{"formula": "ZrK2S3(100) surface", "sg": "C2/m", "case": "from the bulk band edges", "xc": "ML-HSE06", "ionization energy [eV]": 4.0}